Machine-learning estimates, not calculations

Cu(110) with a SrPd₅(112̄1) overlayer | estimated r2SCAN+rVV10 | work of separation: 3.11 J/m²
Fe(110) in contact with SrMoO₄(112) | estimated r2SCAN+rVV10 (remark: this method failed a lab check: a work of adhesion's change between two substrates) | work of separation: 1.2 J/m²
Rb₂S(111) with a PdSb₂(111) overlayer | estimated r2SCAN+rVV10 (remark: this method failed a lab check: work of separation) | work of separation: 0.64 J/m²
CoSb₃(110) with a CdTe(110) overlayer | estimated r2SCAN+rVV10 | work of separation: 0.88 J/m²
Hf(101̄0) with a Zr₃Al₃C₅(0001) overlayer | estimated r2SCAN+rVV10 | work of separation: 3.09 J/m²
Fm-3m GeTe(110) on Fm-3m SnTe(100) | estimated r2SCAN+rVV10 | work of separation: 0.4 J/m²
YRh₂(111) with a Pb(111) overlayer | estimated r2SCAN+rVV10 | work of separation: 2.46 J/m²
Sb(0001) on KBr(110) (rock salt structure) | estimated r2SCAN+rVV10 (remark: this method failed a lab check: a work of adhesion's change between two substrates) | work of separation: 0.23 J/m²
AlP(110) with an In₂Ge₂O₇(110) overlayer | estimated r2SCAN+rVV10 | work of separation: 1.81 J/m²
SrCuAs(112̄0) with a WS₂(0001) overlayer | estimated r2SCAN+rVV10 | work of separation: 0.52 J/m²
C2/m HgCdO2(11-1) on R-3c AlF3(11-20) | estimated r2SCAN+rVV10 | work of separation: 0.49 J/m²
Pd₄Se(001) with a Ho(101̄0) overlayer | estimated r2SCAN+rVV10 | work of separation: 4.31 J/m²
Li(111) with an YZn(110) overlayer | estimated r2SCAN+rVV10 | work of separation: 1.36 J/m²
Ag(111) with a Zr₂Ni(211) overlayer | estimated r2SCAN+rVV10 | work of separation: 2.74 J/m²
LuPO₄(110) with a LaNbO₄(010) overlayer | estimated r2SCAN+rVV10 | work of separation: 1.05 J/m²
P63/mmc NiSb(10-10) on P63/mmc Ti3SiC2(0001) | estimated r2SCAN+rVV10 | work of separation: 3.06 J/m²